Pb(001) on Ta2C(0001) (anti-CdI2 structure) by ML-r²SCAN+rVV10 (remark: this method failed a lab check) => work of separation 2.50 J m-2
Sb(0001) on Ca-ended CaSnO3(010) (orthorhombic perovskite structure) by ML-r²SCAN+rVV10 (remark: this method failed a lab check) => work of separation 0.38 J m-2
Tl(0001) on S-ended Ti2SC(0001) by ML-r²SCAN+rVV10 (remark: this method failed a lab check) => work of separation 1.13 J m-2
RuAl(110) on CeO2(111) by ML-r²SCAN+rVV10 (remark: this method failed a lab check) => work of separation 1.90 J m-2
Ru(0001) on PbWO4(101) by ML-r²SCAN+rVV10 (remark: this method failed a lab check) => work of separation 0.89 J m-2
Bi(0001) on La-ended La2SiO5(010) by ML-r²SCAN+rVV10 (remark: this method failed a lab check) => work of separation 0.37 J m-2
Pd(001) on LaOCl(001) by ML-r²SCAN+rVV10 (remark: this method failed a lab check) => work of separation 0.77 J m-2
Cu(001) on LaGaO3(120) by ML-r²SCAN+rVV10 (remark: this method failed a lab check) => work of separation 1.22 J m-2
Pt(001) on LiTaO3(11−20) by ML-r²SCAN+rVV10 (remark: this method failed a lab check) => work of separation 1.40 J m-2
Pd(001) on NbB(010) (CrB structure) by ML-r²SCAN+rVV10 (remark: this method failed a lab check) => work of separation 4.94 J m-2
Cu3Au(111) on Ta2C(01−11) by ML-r²SCAN+rVV10 (remark: this method failed a lab check) => work of separation 3.22 J m-2
Ru(0001) on NbC(110) by ML-r²SCAN+rVV10 (remark: this method failed a lab check) => work of separation 5.03 J m-2
CuAu(101) on SnO2-ended BaSnO3(001) by ML-r²SCAN+rVV10 (remark: this method failed a lab check) => work of separation 1.42 J m-2
Pd(001) on TiC(001) by ML-r²SCAN+rVV10 (remark: this method failed a lab check) => work of separation 3.29 J m-2
Re(0001) on corundum-structured In2O3(01−12) by ML-r²SCAN+rVV10 (remark: this method failed a lab check) => work of separation 2.34 J m-2
Ta(110) on ScN(001) by ML-r²SCAN+rVV10 (remark: this method failed a lab check) => work of separation 2.22 J m-2